Surrogate-model predictions

Calculations on Ag2F(10-10) grown on AgInO2(01-12) with ML-predicted r2SCAN+rVV10 (remark: this method failed a lab check: work of separation) yield an interfacial work of separation of 1.05 J/m².
Calculations on V3Si(111) grown on AuSn(0001) with ML-predicted r2SCAN+rVV10 yield an interfacial work of separation of 3.31 J/m².
With ML-predicted r2SCAN+rVV10, we obtain for BaHI(001) grown on K3OI(100) an interfacial work of separation of 0.23 J/m².
With ML-predicted r2SCAN+rVV10, we obtain for NiGe(011) grown on LaCd(110) an interfacial work of separation of 2.74 J/m².
With ML-predicted r2SCAN+rVV10, we obtain for Ga2AsP(001) [zincblende (100)] grown on ZnSe(110) an interfacial work of separation of 0.67 J/m².
With ML-predicted r2SCAN+rVV10, we obtain for Cr(110) on ZnWO4(010) (wolframite structure) (remark: this method failed a lab check: a work of adhesion's change between two substrates) an interfacial work of separation of 1.87 J/m².
Calculations on NiS(10-11) grown on ScPt3(100) with ML-predicted r2SCAN+rVV10 yield an interfacial work of separation of 2.69 J/m².
Calculations on the Cu(111)/baddeleyite-type ZrO2(111) interface with ML-predicted r2SCAN+rVV10 (remark: this method failed a lab check: a work of adhesion's change between two substrates) yield an interfacial work of separation of 0.99 J/m².
Calculations on Pm-3m ZrRh3(100) on Pm-3m Sr3SnO(100) with ML-predicted r2SCAN+rVV10 yield an interfacial work of separation of 2.4 J/m².
With ML-predicted r2SCAN+rVV10, we obtain for PtS(101) grown on Sc4C3(110) an interfacial work of separation of 2.84 J/m².
Calculations on Pt2Si(100) grown on Nb3Al2C(110) with ML-predicted r2SCAN+rVV10 yield an interfacial work of separation of 3.71 J/m².
With ML-predicted r2SCAN+rVV10, we obtain for Cu(110) grown on CoB(110) an interfacial work of separation of 3.48 J/m².